These calculated values have been blurred a little, so none is exact

| formula | space group | system | theory | remark | result |
|---|---|---|---|---|---|
| zircon-type HfSiO4 | - | La_Hf–La_Hf center | approximate HSE06 | - | association energy for (La_Hf-La_Hf)^2- formed from La_Hf^- + La_Hf^- (positive means attraction) -0.12 eV |
| CdTe | F-43m | La migration by the interstitial mechanism, zinc-blende, charge +3 | approximate r2SCAN | The lowest form's or the saddle's largest moves, in the smaller cell and then in HSE06, add up to over 0.8 Å, so HSE06's value is less sure | three-dimensional migration energy 1.3 eV |
| α-Al2O3 | R-3c | C_Al–Ge_Al center | approximate HSE06 | - | (+/0) level relative to the valence band maximum 4.64 eV |
| 3C-SiC | F-43m | Ni_i migration, q=0 | approximate HSE06 | - | three-dimensional migration energy 2.37 eV |
| monoclinic ZrO2 | P2_1/c | Cl_O–Sr_Zr center | approximate HSE06 | the host may rearrange around Cl_O(+3); the host may rearrange around Sr_Zr(0) | association energy for (Cl_O-Sr_Zr)^4+ formed from Cl_O^3+ + Sr_Zr^0 + h⁺ (positive means attraction) 1.34 eV |
| alpha-quartz SiO2 | P3221 | Ga on Si's site next to Mg on Si's site | approximate HSE06 | - | association energy for (Ga_Si-Mg_Si)^2- formed from Ga_Si^- + Mg_Si^- (positive means attraction) -0.5 eV |
| wurtzite GaN | - | Sc_Ga–Zn_Ga center | approximate HSE06 | - | association energy for neutral defects (positive means attraction) -0.02 eV |
| zinc-blende GaP | - | Zn_Ga–V_Ga center | approximate HSE06 | Zn_Ga–v_Ga(0) can rearrange into a lower defect; the host may rearrange around Zn_Ga–v_Ga(0); Zn_Ga–v_Ga can rearrange into a lower defect; v_Ga can rearrange into a lower defect | association energy for neutral defects (positive means attraction) 1.32 eV |
| zincite (ZnO) | - | Ag_Zn–S_O center | approximate HSE06 | - | (0/−) level's depth below the conduction band minimum 1.02 eV |
| SnO2 | P42/mnm | Al migration by the interstitial mechanism, rutile, charge +3 | approximate r2SCAN | - | energy barrier for migration along [0 0 1] 0.11 eV |
| beta-Ga2O3 | C2/m | Fe_Ga–Li_Ga center | approximate HSE06 | - | (−/2−) level relative to the valence band maximum 2.17 eV |
| monoclinic HfO2 | P21/c | Ba on Hf's site next to S on O's site | approximate HSE06 | - | association energy for (Ba_Hf-S_O)^2- formed from Ba_Hf^2- + S_O^0 (positive means attraction) 1.02 eV |